Approximate values: calculated results with some random noise added.

The Gibbs energy of GB segregation for Tc in the Ta matrix (T = 600 K), according to approximate r2SCAN, is -0.4 eV.
If approximate r2SCAN is used for Ca in the Ti matrix (T = 500 K), the resulting Gibbs energy of GB segregation is -0.5 eV.
The approximate r2SCAN value of the Gibbs energy of GB segregation for Se in the Ta matrix (T = 600 K) is about -3.15 eV.
Evaluating the Gibbs energy of GB segregation for N in the Ru matrix (T = 400 K) with approximate r2SCAN gives -1.34 eV.
The predicted Gibbs energy of GB segregation for Ag in the Ru matrix (T = 550 K), using approximate r2SCAN, is -0.82 eV.
Here the Gibbs energy of GB segregation for Zn in the Pt matrix (T = 650 K) is given by approximate r2SCAN as 0.13 eV.
The Gibbs energy of GB segregation that approximate r2SCAN assigns to Re dissolved in Co (hcp) at 500 K is about -0.1 eV.
For the Gibbs energy of GB segregation for vanadium in Ag at 600 K, the approximate r2SCAN value is -0.06 eV.
Within the approximate r2SCAN approximation, the Gibbs energy of GB segregation for Tc in the Cu matrix (T = 500 K) takes the value about -0.24 eV.
In the case of Pb in the Ta matrix (T = 700 K), the Gibbs energy of GB segregation from approximate r2SCAN is -0.44 eV.
We report the approximate r2SCAN Gibbs energy of GB segregation for Pd in the Rh matrix (T = 450 K) as -0.4 eV.
For reference, the approximate r2SCAN Gibbs energy of GB segregation for Re in the Rh matrix (T = 500 K) is about -0.2 eV.
For Ni in the Ir matrix (T = 850 K), approximate r2SCAN gives the Gibbs energy of GB segregation as -0.10 eV.
In the case of Zn in the Ir matrix (T = 900 K), the Gibbs energy of GB segregation from approximate r2SCAN is -0.39 eV.
The predicted Gibbs energy of GB segregation for Ag in the Co matrix (T = 900 K), using approximate r2SCAN, is about -0.9 eV.
For the Gibbs energy of GB segregation of Nb in the Mo matrix (T = 500 K), approximate r2SCAN yields about -0.4 eV.
Our approximate r2SCAN estimate of the Gibbs energy of GB segregation for Zr in Rh at 550 K is about -0.6 eV.
